Machine-learning estimates, not calculations

With surrogate HSE06, we obtain for the bromine-hydrogen pair (Br$_\text{Te}$–H$_\text{i}$) in zinc-blende CdTe (F-43m, #216) a binding energy (Fermi level in the middle of the gap, energy cost of separating the pair) of -0.04 eV.

Calculations on Ga on P's site next to Ti on In's site in zinc-blende InP (F-43m) with ML-estimated HSE06 yield a binding energy (Ga$_\text{P}$[−1] + Ti$_\text{In}$[0] → (Ga$_\text{P}$-Ti$_\text{In}$)[−1], energy cost of separating the pair) of 1 eV.

With estimated HSE06, we obtain for the boron-tantalum pair (B$_\text{Zr}$–Ta$_\text{Hf}$) in ordered Hf$_{0.5}$Zr$_{0.5}$O$_{2}$ (Pc, #7) (ordered alloy) a binding energy (Fermi level in the middle of the gap, energy cost of separating the pair) of 0.53 eV.

With ML-estimated HSE06, we obtain for the oxygen-sulfur pair (O$_\text{Zr}$–S$_\text{O}$) in monoclinic ZrO$_{2}$ (P2$_{1}$/c, #14) a binding energy (O$_\text{Zr}$[0] + S$_\text{O}$[0] → (O$_\text{Zr}$-S$_\text{O}$)[0], energy cost of separating the pair) of 2.25 eV.